ML estimates for materials that may not exist.

With ML-r2SCAN meta-GGA, we obtain for Au3ZnNi (Cmcm) an interband part of Im ε(ω) at a photon energy of 1.5 eV of 21.5.
With ML-r2SCAN meta-GGA, we obtain for Sc6Ni2As (Immm) a cohesive energy E_c of 4.61 eV per atom.
Calculations on Na6Ti2O7 (P-1) with ML-r2SCAN shifted to the HSE06 gap yield a ν_d of 34.1.
With ML-r2SCAN+rVV10 shifted to the HSE06 gap, we obtain for C4H6I6O6 (P-1) a direct optical absorption onset E_onset at 1 μm⁻¹ of 2.59 eV.
With ML-r2SCAN meta-GGA, we obtain for barylite-1O (BaBe2Si2O7) a max. longitudinal piezo coefficient e of 0.64 C/m².
Calculations on N11H8O4 (P-1) with ML-r2SCAN with spin–orbit coupling yield an energy separation of the spin-split conduction bands of 0.0 meV.
Calculations on ZrMo6S8 (P1) with ML-r2SCAN meta-GGA yield a crystallographic density D_x of 5.61 g/cm³.
With ML-r2SCAN meta-GGA, we obtain for DyEr3S6 (P21/m) (evaluated at temperature T = 300 K) a phonon frequency below which 50% of the heat is carried of 42.6 cm⁻¹.
With ML-r2SCAN with spin–orbit coupling, we obtain for ordered Sn0.25Ge0.75Se (R3m) a bandgap (r2SCAN, SOC included) of 0.32 eV.
Calculations on Mn2Pd6Mg (P42/mnm) with ML-r2SCAN meta-GGA yield a max. atomic-sphere spin moment m_s of 4.19 μB.
Calculations on Hf9Nb6In10Ge15 (Amm2) with ML-r2SCAN meta-GGA yield a reflectivity for light of wavelength 550 nm of 53.0 %.
Calculations on TlLuP2S6 (P21) with ML-r2SCAN meta-GGA yield a r2SCAN band gap without spin-orbit coupling of 2.52 eV.
Calculations on the Li_Mg defect in MgY2ZrO6 (R3) (under the most favorable growth conditions for the defect) with ML-r2SCAN with HSE06 band edges (remark: further charges may be stable) yield a formation energy at the VBM for charge state 0 of 1.90 eV.
With ML-r2SCAN+rVV10, we obtain for Sr6CRu5 (C2/m) a lowest principal unscreened plasma frequency of 1.38 eV.
With ML-HSE06 hybrid DFT, we obtain for the Cl_O defect in CoGaO2 (R-3m) (remark: further charges may be stable) a donor ionization energy (+/0) of 0.33 eV.
Calculations on Ba2Pt4Ge3Sb (P-4m2) with ML-r2SCAN meta-GGA yield a density of states at the Fermi level of 0.487 per eV per atom.
With ML-r2SCAN meta-GGA, we obtain for BaBi2PdO6 (R3) a highest zone-center longitudinal optical phonon frequency of 605 cm⁻¹.
Calculations on Ca6ZrO8(100) surface (Fm-3m) (from the bulk band edges) with ML-r2SCAN meta-GGA yield an E_vac − E_CBM of 0.23 eV.
With ML-HSE06 hybrid DFT, we obtain for WSb6O12 (R-3) a predicted E_g^SOC of 3.13 eV.
Calculations on Sc4PdAg2Pt (R-3m) with ML-r2SCAN meta-GGA yield an average interband contribution to Im(ε) in the 800–2500 nm range of 21.9.
Calculations on Ca2MgPt4Y3 (P-4m2) with ML-r2SCAN meta-GGA yield a predicted E_g^SOC of 0.00 eV.
With ML-r2SCAN+rVV10 shifted to the HSE06 gap, we obtain for C3H9Cl2Ge5 (P-1) a n(589 nm) of 2.13.
Calculations on Sc4GaSn9Ge7 (Fm-3m) with ML-r2SCAN meta-GGA yield an interband part of Im ε(ω) at a photon energy of 2 eV of 29.8.
Calculations on Y6Au5Si (Cmmm) with ML-r2SCAN meta-GGA yield an interband part of Im ε(ω) at a photon energy of 1.5 eV of 14.4.